Formula; Space group; System; Method; Remark; Result
Li2NiHfO4; P2/m; interstitial Hf, in the growth that favours it most; ML-r²SCAN with HSE06 band edges; further charges may be stable; formation energy with Fermi level in mid gap 3.88 eV
cubic thorium monosilicide (ThSi); Fm-3m; -; ML-r²SCAN, quasi-harmonic to first order; -; mean linear thermal expansion at 300 K by r2SCAN 7.2 10⁻⁶/K
orthorhombic Al2Ca4Mn2O11; Fmmm; -; ML-r²SCAN+U and HSE06; -; static permittivity 25.2
Sr2LaCuS2O2; Fm-3m; -; ML-DFT-r2SCAN; -; static permittivity 19.1
tetragonal Au10CaFe2Na4Pd9 (102) surface; P4/mmm; -; ML-DFT-r2SCAN; -; surface energy 1.05 J/m²
SrScAsO; Pmc21; (010) surface; ML-DFT-r2SCAN; -; surface energy 0.78 J/m²
PbSe(110) (Fm-3m) on a BaSe(100) (Fm-3m) substrate; -; -; ML-r²SCAN+rVV10 with HSE06 band edges; -; valence offset (film less substrate) 1.12 eV
AlGaAs2(110) covered by RuB2; -; -; ML-r²SCAN with HSE06 band edges; this method failed a lab check; electron barrier 0.76 eV
orthorhombic Ag8Ca10Cu5W; Amm2; -; ML-DFT-r2SCAN; -; plasma frequency 2.93 eV
Ce2TiSe6; C2/m; -; ML-r²SCAN+rVV10; -; energy of formation -1.60 eV per atom
Ta with La in solid solution (600 K); -; -; ML-DFT-r2SCAN; -; free energy of segregation to grain boundaries -1.35 eV
ZnSnP2(101) (I-42d) covered by TiSi2(111) (Fddd); -; -; ML-r²SCAN+rVV10 with HSE06 band edges; this method failed a lab check; electron barrier 0.93 eV
Co0.31Fe0.29Nb0.06P0.34 metallic glass; -; -; ML-DFT-r2SCAN; a learned potential made the glass; density 7.13 g/cm³
orthorhombic CaSi2Ti; Amm2; -; ML-r²SCAN+rVV10; -; energy of formation -0.61 eV per atom
tetragonal Li2MgS4Si; I-4; -; ML-DFT-HSE06; -; predicted band gap 4.45 eV
cubic CLu6N2 (100) surface; Fm-3m; -; ML-r²SCAN+rVV10; -; surface energy 1.35 J/m²
Ba2ZnAs2(110) (Ibam) on a SrF2(111) (Fm-3m) substrate; -; -; ML-r²SCAN+rVV10 with HSE06 band edges; -; valence offset (film less substrate) 6.78 eV
a-Ge0.24As0.07Te0.43Se0.26; -; -; an ML model of a learned potential; -; density 4.85 g/cm³
tetragonal B3Pt2Rh; P4/mmm; -; ML-DFT-r2SCAN; -; predicted band gap 0.00 eV
tetragonal BiMg48Na8O64Sc7; I4/mmm; -; ML-DFT-HSE06; -; predicted band gap 3.90 eV
hexagonal Ga3Mg3Pd2Pt; P-62m; -; ML-DFT-r2SCAN; -; plasma frequency 5.31 eV
amorphous Hf46B39Al15; -; -; ML-DFT-r2SCAN; "a learned potential made the glass; the modulus is about 15% above a fully relaxed glass's"; Young's modulus 179 GPa
tetragonal La2MoRh; P4/mmm; -; ML-DFT-r2SCAN; -; plasma frequency 4.31 eV
hexagonal As4CaMn6; P-6m2; -; ML-DFT-r2SCAN; -; predicted band gap 0.00 eV